Rough figures, taken from calculations and perturbed at random.

With the approximate HSE06 hybrid DFT functional, the E<sub>mig</sub> for 3D diffusion for chromium interstitial migration in zinc-blende InP (q = +1, unpaired electrons: 5) works out to 0.5 eV.
When monolayer SnS2 on TiSe2 is treated with approximate r²SCAN+rVV10, the W<sub>ad</sub> (unrelaxed) is 0.02 J/m².
Applied to molybdenum interstitial migration in zircon-type HfO<sub>4</sub>Si (q = +2, unpaired electrons: 2), approximate r2SCAN meta-GGA gives the upper limit on E<sub>mig</sub> for 3D diffusion as 3.3 eV.
The approximate r²SCAN+rVV10 with HSE06 band edges number for the valence-band edge of BiTeI above that of MoSi<sub>2</sub>N<sub>4</sub> of a MoSi<sub>2</sub>N<sub>4</sub>/BiTeI heterobilayer (remark: this method failed a lab check: barrier for holes) is -0.8 eV.
Question: For P-62m Pd2Si(10-10) on P-4m2 InGaSb2(100) [zincblende (110)] (remark: this method failed a lab check: work of separation), what is the work of separation W<sub>sep</sub> in approximate r²SCAN+rVV10? Answer: about 1.87 J/m².
Estimated valence-band edge of BaTiO<sub>3</sub> above that of La<sub>0.5</sub>Y<sub>0.5</sub>Al<sub>0.25</sub>In<sub>0.75</sub>O<sub>3</sub> for the BaTiO<sub>3</sub>–La<sub>0.5</sub>Y<sub>0.5</sub>Al<sub>0.25</sub>In<sub>0.75</sub>O<sub>3</sub> heterointerface (substrate: La<sub>0.5</sub>Y<sub>0.5</sub>Al<sub>0.25</sub>In<sub>0.75</sub>O<sub>3</sub>(001)) (approximate dielectric-dependent hybrid + SOC): about 0.31 eV.
For reference, the approximate r²SCAN with HSE06 band edges n-SBH for the Hf<sub>2</sub>Au/Si (111) interface (remark: this method failed its lab check) is 0.30 eV.
The approximate r2SCAN meta-GGA prediction for the partition energy ΔE<sub>part</sub> (in Ge relative to in Si) of Li_i at the Ge/Si(111) heterointerface (areal density 1.95 × 10¹⁴ cm⁻²) is 0.20 eV.
Approximate HSE06 hybrid DFT (+/2+) thermodynamic transition level above the valence band edge for the phosphorus-fluorine pair (PSi–FO) in sinoite (N<sub>2</sub>OSi<sub>2</sub>): about 1.68 eV.
The approximate HSE06 + SOC number for the valence-band edge of InP above that of In<sub>0.625</sub>Al<sub>0.375</sub>As<sub>0.625</sub>P<sub>0.375</sub> of InP/In0.625Al0.375As0.625P0.375 on InP(110) is -0.17 eV.
The approximate PBE0 result for the (-/0) thermodynamic transition level above the valence band edge of the lithium-aluminum pair (LiZn–AlGa) in GaInO<sub>4</sub>Zn (P2/m, no. 10, alloy with ordered site occupancy) is 1.16 eV.
Based on approximate HSE06 hybrid DFT, the complex binding energy for neutral pair from neutral constituents (> 0 is attractive) for a vacancy of W next to a vacancy of W in 2H-WS2 (P63/mmc) is estimated at 3.17 eV.
For the complex binding energy for Fermi energy at the conduction band edge (> 0 is attractive) for the yttrium-aluminum pair (YHf–AlHf) in HfO<sub>4</sub>Zr (Pc, no. 7, alloy with ordered site occupancy), the approximate HSE06 hybrid DFT value is 0.07 eV.
Approximate r²SCAN (VASP, relaxed) | substitutional Ga on Si site 1 (2 Ge and 2 Si neighbors) in layer 4 of the a-Ti<sub>0.50</sub>(Si,Ge)0.50/Si<sub>0.5</sub>Ge<sub>0.5</sub> interface (sample 17) | segregation energy E<sub>seg</sub> from the bulk | about -0.39 eV
For the selenium-antimony pair (SeSi–SbSi) in diamond cubic Si, we find the approximate HSE06 hybrid DFT complex binding energy for neutral pair from neutral constituents (> 0 is attractive) to be 0.7 eV.
The value we adopt for the approximate r2SCAN meta-GGA lowest energy found at a separation of 4.51 Å relative to the nearest-neighbor pair (charge state 0) of the nitrogen-germanium pair (NO–GeY) in cubic O<sub>3</sub>Y<sub>2</sub> is 1.1 eV.
Approximate HSE06 hybrid DFT predicts the complex binding energy for F<sub>O</sub><sup>+</sup> + Ge<sub>Y</sub><sup>-</sup> → (F<sub>O</sub>–Ge<sub>Y</sub>)<sup>0</sup> (> 0 is attractive) for the germanium-fluorine pair (GeY–FO) in C-type O<sub>3</sub>Y<sub>2</sub> to be 1.23 eV.
Q: What is the approximate r2SCAN meta-GGA vacancy formation energy for vanadium migration by the vacancy mechanism in Au (Fm-3m, fcc, on Au's site, paired with a vacancy of Au)? A: 0.01 eV.
